Estimates for ideal, clean interfaces

formula & method & work of separation [J/m2] \\
\hline
P6̄m2 TaN(112̄0) on a P6₃/mmc Tc(0001) substrate & ML-estimated r2SCAN+rVV10 & 4.44 \\